Estimates only: a machine-learned model predicted what each named method would give, and no value below is a calculation or measurement. Some random noise has been added.

Turning to the Al2V cluster in α-germanium with one zinc atom in an interstitial position attached, the ML-predicted HSE06 hybrid DFT attachment energy (one extra neutral interstitial joining a neutral cluster, positive if bound) amounts to 3.2 eV.
System: O_Se–Cd_W in 2H-tungsten diselenide (P63/mmc); functional: ML-predicted HSE06 hybrid DFT; Eb (neutral defects, energy cost of separating the pair): 0.6 eV.
This section concerns H on O's site next to Nb on In's site in bixbyite In2O3 (Ia-3), whose binding energy Eb (energy released on pairing) for neutral defects in ML-predicted HSE06 hybrid DFT is -0.4 eV.
The binding energy (positive if they attract) (between neutral defects) obtained with ML-predicted HSE06 hybrid DFT for a S-on-O substitution neighboring a C interstitial defect in cassiterite (O$_2$Sn) is about 0.02 eV.
The short answer is that the ML-predicted r2SCAN meta-GGA segregation energy per dopant atom for lithium at an interstitial site at the interface of Si (111) with an overlayer of Ca (remark: an idealized interface) is about -0.2 eV.
